| Formula | Theory | Remark | Predicted Eg (Tauc) [eV] |
|---|---|---|---|
| amorphous As26Ge13Se44Te17 | ML-r2SCAN with HSE06's shift | a learned potential made the glass; this method failed a lab check | 1.25 |